# ML estimates for materials that may not exist (not simulated directly)

ML-r²SCAN run on amorphous hafnium silicon zirconium oxynitride (Hf0.68Si0.18Zr0.14O1.381N0.413) (remark: a learned potential made the glass) finished: total dielectric constant (electronic + ionic) = 19
ML-HSE run on Ba5 Pt2 Se9 [P321, #150], point defect K_{Ba} (remark: further charges may be stable) finished: ε(0/-1) − Ev = 0.2 eV
ML-r²SCAN with HSE06 band edges run on B1 Cu1 S1 Se1 [Cc, #9], point defect N_{S} (remark: further charges may be stable) finished: ε(0/-1) − Ev = 0.1 eV
ML-r²SCAN run on largely disordered RhZr on an amorphous ZrO2 substrate (remark: a learned potential made the glass) finished: unrelaxed work of adhesion = 4.2 J/m2